According to ML-DFT (r2SCAN), PrYScGaO6(0001) (#167) has a half the trace of the surface stress tensor (tensile positive) of -0.4 N/m.